# Output of a DFT surrogate for materials that may not exist (not calculations)

ML-RPBE predicts that At6 C9 Hf4 Ta2 (100) (P4₂/mcm) has a CO adsorption energy (RPBE) of -0.34 eV.
an ML model of the study of adsorption in HSE06+D4 (starting from r2SCAN's structures) predicts that Cu6 Sc1 Zr1 (013) (Pmm2) has an adsorption energy E_ads of CO calculated using HSE06 with the D4 dispersion correction of -2.11 eV.
ML-RPBE gives the (10-10) surface of FeV6Ge (P-6m2) an E_ads(N) from RPBE of -2.28 eV.
ML-RPBE gives chromium germanium carbide (101̄0) (P6₃/mmc) an E_ads(H) from RPBE of 0.02 eV.